However they are worded, all statements below give machine-learned estimates of the named method's results, not calculations or measurements. Some random noise has been added.

For substitutional As on the Si site located at the Si(111)/Rh boundary (remark: an idealized interface), ML-estimated r2SCAN gives the dopant segregation energy as -0.3 eV.
ML-estimated HSE06 predicts the vacancy-dopant cluster binding energy (amount by which the neutral cluster lies below all its isolated neutral parts) for a vacancy decorated with one Bi and one P on adjacent substitutional sites in Ge (Fd-3m) to be 2.8 eV.
We report the ML-estimated HSE06 pair dissociation energy (energy needed to split the neutral pair into isolated neutral defects) for one C atom in place of a host Ge atom adjacent to Mg occupying one Ge site in Ge as 1.39 eV.
Turning to Co substituting for Si as a nearest neighbour of a single Zr vacancy in zircon, ZrSiO4, the ML-estimated HSE06 binding energy (separated minus paired, all defects neutral) amounts to 1.5 eV.
With exchange and correlation described by ML-estimated HSE06, the complex binding energy (sum of the two neutral formation energies minus that of the neutral pair) for the nearest-neighbour pair of Ru at an interstitial site and Na on the Ge sublattice in germanium is about 2.63 eV.
For a system consisting of a single Sc interstitial placed at the Nb-on-Si(001) interface (remark: an idealized interface), the ML-estimated r2SCAN segregation energy (minimum dopant energy over interface sites minus its energy within the semiconductor) is -2.4 eV.
